Compound & Symmetry & System & Theory & Ionization energy [eV] \\
\hline
Ca₂TiO₃(0001) surface & P6₃/mmc, no. 194 & from the bulk band edges & ML-DFT (r2SCAN) & 3.8 \\
CsK₂AlO₃(100) surface & C2/m, no. 12 & from the bulk band edges & ML-hybrid DFT (HSE06) & 3.2 \\
barium dibromide(100) surface & Pnma, no. 62 & from the bulk band edges & ML-hybrid DFT (HSE06) & 7.7 \\
caesium selenate(101) surface & Pnma, no. 62 & from the bulk band edges & ML-hybrid DFT (HSE06) & 7.2 \\
ordered GaSe₀.₂₅S₀.₇₅(101̄3) surface & P6₃/mmc, no. 194 & from the bulk band edges & ML-r2SCAN+rVV10 & 5.5 \\
Fr₃TiF₇(201) surface & P4/mbm, no. 127 & from the bulk band edges & ML-r2SCAN+U & 6.5 \\
Hg₂CaTe₃(100) surface & Cmc2₁, no. 36 & from the bulk band edges & ML-hybrid DFT (HSE06) & 5.6 \\
LiVWO₆(110) surface & P4̄2₁m, no. 113 & from the bulk band edges & ML-DFT (r2SCAN) & 7.8 \\
LiEuIrH₆(110) surface & F4̄3m, no. 216 & from the bulk band edges & ML-hybrid DFT (HSE06) & 4.2 \\
Bi₂Sb₂TeSe₅(111̄) surface & P2₁/m, no. 11 & from the bulk band edges & ML-r2SCAN+rVV10 & 5.2 \\
Cd₂Zr₃O₈(100) surface & C2/m, no. 12 & from the bulk band edges & ML-DFT (r2SCAN) & 6.3 \\
MgZn2Se3 & Cmc21 & (010) surface, from the bulk band edges & ML-hybrid DFT (HSE06) & 6.6 \\